README: all listed values are machine-learned estimates of what the stated method would give and should not be cited as calculations or measurements. Some random noise has been added.

If ML-HSE06 is used for a single Sn atom replacing Si immediately neighbouring substitutional Zr on the Si site in Si, the resulting neutral-pair binding energy (positive when the pair is more stable than its separate neutral parts) is 0.7 eV.
For a pair of adjacent defects in rutile GeO2 comprising Te at a site normally held by O and one Pd atom in place of a host Ge atom, the pair binding energy (neutral charge states, negative if unbound) expected from ML-HSE06 is 1.9 eV.
The ML-HSE06 result for the pair binding energy (energy of the isolated neutral defects minus that of the neutral pair) of the Fe_i defect next to a single W interstitial in HfSiO4 is 0.7 eV.
Our ML-HSE06 estimate of the vacancy-dopant cluster binding energy (amount by which the neutral cluster lies below all its isolated neutral parts) for a complex of one vacancy and two Zn and two Ga on adjoining lattice sites in germanium is 3.1 eV.
The interfacial work of separation that ML-r2SCAN+rVV10 assigns to Pt(111) on rock salt-type MgO(110) with 11.5 N atoms per square nanometre where the two meet (remark: this method failed a lab check: a work of adhesion's change between two substrates) is about 0.4 J/m².
If you need the segregation energy (final minus initial energy as the dopant leaves the semiconductor interior for the best interface site) for an extra Fe atom between lattice sites at the interface of Zr5Ge3 on Si(110) (remark: an idealized interface), ML-r2SCAN gives about -2.2 eV.
For an interstitial S atom at the interface that Si(111) forms with Lu (hcp) (remark: an idealized interface), we find the ML-r2SCAN interface segregation energy (lowest-energy interface site minus semiconductor bulk site) to be -3.0 eV.
The ML-HSE06 number for the pairwise binding energy of B at a site normally held by Si in the first coordination shell of the Ag interstitial in SiGe, ordered as zinc blende (the real alloy is random) (remark: all defects neutral) is 1.14 eV.
With ML-HSE06, the defect-pair binding energy for the first-neighbour pair formed by one S atom in place of a host Se atom and Be on the Mo sublattice in monolayer MoSe2 (remark: all defects neutral) is 0.76 eV.
The short answer is that the ML-r2SCAN+rVV10 relaxed work of separation (cost per unit area of detaching the film, with the impurity on the more favourable face) for the Sc(0001)/B-ended ZrB2(0001) (aluminium diboride structure) junction incorporating 8.2 atoms/nm² of O (remark: this method has passed no lab check, and failed one on pairs that react) is about 7.4 J/m².
In this work, the segregation energy (best interface site versus semiconductor bulk, negative values favour pile-up) for an interstitial C atom placed at the PdGe-on-Si(111) interface (remark: an idealized interface) at the ML-r2SCAN level is about -1.80 eV.
Within the ML-HSE06 approximation, the complex binding energy (sum of the two neutral formation energies minus that of the neutral pair) for the first-neighbour pair formed by substitutional As on the Si site and one Be atom in place of a host Si atom in SiGe (F-43m) takes the value 1.65 eV.
